Neural-network predictions:

Crystal & Space group & Case & Functional & Remark & Result \\
\hline
Sr$_7$ZnTe$_8$ & F$\bar{4}$3m & Te hopping between interstitial positions, path: the easiest & ML-HSE06 on a learned potential's paths & - & activation barrier for hopping 0.50 eV \\
V3Sb2Te5 & I-43m & Te vacancy & ML-r²SCAN with HSE06 band edges & further charges may be stable & acceptor level (0/-1) above E$_v$ 0.78 eV \\
SiGe (46.875% Ge)/Al$_{0.125}$Ga$_{0.875}$As$_{0.5625}$Sb$_{0.4375}$ on a (001) GaAs substrate & - & - & ML-HSE06 + spin-orbit coupling & this method failed a lab check & band offset VBM(Si$_{0.53125}$Ge$_{0.46875}$) − VBM(Al$_{0.125}$Ga$_{0.875}$As$_{0.5625}$Sb$_{0.4375}$) -0.31 eV \\
Ba$_4$Mg$_3$Si$_2$Ag$_2$Pb$_2$ & Pnc2 & - & ML-r2SCAN meta-GGA & - & predicted electronic band gap 0.00 eV \\
CdBeI$_4$ & P$\bar{4}$3n & temperature: 300 & ML-r2SCAN meta-GGA & - & mean κ$_{lat}$ at 300 K with no phonon–isotope scattering (r2SCAN phonon BTE) 0.37 W/m·K \\
HfNb$_6$RhSe$_6$S$_6$ & P3m1 & - & ML-r2SCAN meta-GGA & - & ΔH$_f$ -1.19 eV/atom \\
film of Be$_3$Pt on a-Al$_2$O$_3$ & - & - & ML-r2SCAN meta-GGA & a learned potential made the glass; this method failed a lab check & effective metal work function 3.94 eV \\
a-AlMgTiO$_x$ (Al:Mg:Ti = 66:28:6) & - & - & ML-r2SCAN meta-GGA & a learned potential made the glass & formation energy -3.06 eV/atom \\
CsKNaTlF$_6$ & P2$_1$ & - & ML-HSE06 hybrid DFT & - & predicted electronic band gap 5.55 eV \\
P6/mmm NbB2(10-11) on P-3m1 CaZn2As2(0001) & - & - & ML-r²SCAN+rVV10 with HSE06 band edges & this method failed a lab check & electron barrier height 0.79 eV \\
Ti$_5$Si$_3$/Ga$_2$AsP(110) metal-semiconductor junction & - & - & ML-r²SCAN with HSE06 band edges & this method failed a lab check & electron barrier height 0.90 eV \\
(0001)-oriented GeTiAs$_2$ surface & P$\bar{3}$m1 & - & ML-r2SCAN meta-GGA & - & E$_{surf}$ 0.36 J/m2 \\
Tl$_3$Si$_{26}$NiRu$_2$ & P$\bar{6}$m2 & - & ML-r2SCAN meta-GGA & - & room-temperature resistivity 57 uOhm cm \\
amorphous Sb31Ge18Se51 & - & - & an ML model of a learned potential & - & ρ$_{mass}$ 5.02 g/cc \\
alpha-MgSO$_4$ & - & Fe$_{Mg}$ defect & ML-HSE06 hybrid DFT & further charges may be stable & donor level (+1/0) above E$_v$ 1.92 eV \\
Zr$_2$O$_2$Se & I4/mmm & - & ML-r2SCAN meta-GGA & - & ΔH$_f$ -2.78 eV/atom \\